Estimates, from a fitted model

Columns: ML-estimated bulk modulus [GPa]; ML-estimated CTE [10⁻⁶/K]
Ga₃Al₇Tb is 79, 16.7
Fe₂SmSiC (Cmcm) is 147, 10.1
Y2W2C3 is 177, 6.8
Tl1.9Cd0.1Mn2O7 is 204, 8.4
MoN2 (Cmc21) is 334, 5.2
In₈BAs₇P₂ is 68, 5.9
Ca1.5Mg0.987Fe0.01Mn0.002C2O5.501 is 89, 12.0
Re₂Nb is 319, 6.1
Pr₀.₂La₁.₈O₃ is 118, 11.7
Ni₁₉La₅P₁₂ is 148, 12.3
Zn0.2Be1.8SiGe4 is 79, 9.2
bismuth phosphide (R3m) is 44.6, 11.9
Ca₀.₉₈₃Sr₀.₀₁₇SiO₃ is 97, 10.4
Ag₂MgC₂O₆ is 86, 17.3
Ti0.934Nb0.1429Al0.914W0.0091 is 117, 10.3
Cr2Fe0.935O4.408F1.42H0.58 is 140, 8.1